compound & space group & system & theory & remark & result \\
\hline
Nb & Im-3m & dilute Mo solute & ML-r²SCAN & - & heat of solution from its element -0.27 eV \\
Pd3 Pr1 Pt2 & #194 & - & ML-r²SCAN & - & resistivity at 300 K 30.5 μΩ cm \\
amorphous Se60N19H21 at 2.178 g/cm³ & - & - & ML-r²SCAN+rVV10 & a learned potential made the glass & Young's modulus 27.4 GPa \\
Ga1 Ge1 Mg1 N1 Sr1 & #11 & - & ML-r²SCAN+rVV10 & without LO-TO splitting & highest zone-center phonon 634 cm-1 \\